Sb2IrPd18Pt3 [P-3m1, #164], neutral V(Sb), Sb-rich by ML-r²SCAN → defect formation energy 2.88 eV
ZnCo4Fe6GeO16 [Cm, #8], neutral V(O), O-rich by ML-r²SCAN → defect formation energy 3.79 eV
NaInP2S7 [C2, #5], neutral V(P), P-rich by ML-r²SCAN → defect formation energy 2.66 eV
W2Be3Si [P6_3/mmc, #194], neutral V(Be), Be-rich by ML-r²SCAN → defect formation energy 0.90 eV
Sc2TeO6 [P4_2/mnm, #136], neutral V(O), O-rich by ML-r²SCAN → defect formation energy 3.23 eV
Ca6Si2NH [P2_1/c, #14], neutral V(H), H-rich by ML-r²SCAN → defect formation energy 1.44 eV
Y2SrTeO6 [R-3, #148], neutral V(O), O-rich by ML-HSE → defect formation energy 3.52 eV
ScRhSi [Pnma, #62], neutral V(Rh), Rh-rich by ML-r²SCAN → defect formation energy 3.30 eV
Ba2GaNbO6 [Fm-3m, #225], neutral V(Nb), Nb-rich by ML-r²SCAN → defect formation energy 15.59 eV
Fe4Bi3Sb9O24 [P1, #1], neutral V(O), O-rich by ML-r2SCAN+U → defect formation energy 2.83 eV
MgB2Sn3O8 [R-3m, #166], neutral V(O), O-rich by ML-r²SCAN → defect formation energy 4.51 eV
Cu6Si9Au25 [I4_1/amd, #141], neutral V(Si), Si-rich by ML-r²SCAN → defect formation energy 0.29 eV